Machine-learning estimates, not calculations

ML-estimated HSE gives Na on Be's site next to interstitial vanadium (V, which isn't a vacancy) in wurtzite BeO (space group P63mc) a pairing energy for Fermi level in the middle of the gap (isolated defects minus complex) of 1.73 eV. ML-HSE06 gives a complex of one H atom in an interstitial position and the O interstitial at nearest-neighbour separation in 2H-WSe2 (space group P63/mmc) an energy released by the reaction H_i(+1) + O_i(0) → H_i–O_i(+1) of 0.38 eV. ML-predicted HSE06 predicts that the As_O-Ga_i complex in beta-Ga2O3 (space group C2/m) has a binding energy when E_F lies at the conduction band's bottom of 1.16 eV. ML-estimated HSE06 gives the Ta_Ga-Ga_i pair in wurtzite GaN a binding energy (positive if they attract) (Ta_Ga(+2) + Ga_i(+1) → Ta_Ga–Ga_i(+3)) of 0 eV. ML-HSE06 gives the interstitial As atom carrying total charge +3 in LiTaO3 (space group R3c) (rhombohedral) a migration enthalpy of 1.9 eV. ML-estimated HSE06 predicts that an interstitial N atom as a nearest neighbour of the Ni interstitial in silicon has a neutral complex dissociation energy of 0.76 eV. estimated HSE06 predicts that copper replacing a gallium atom next to interstitial oxygen in zinc-blende GaAs (space group F-43m) has a stabilization energy of the pair in Cu_Ga(0) + O_i(0) → Cu_Ga–O_i(0) of 0.25 eV. estimated HSE06 predicts that a single Ca atom replacing Si and substitutional Al on the Si site on neighbouring sites in orthorhombic Si2N2O has a complex binding energy with E_F at the conduction band's bottom of -1.47 eV.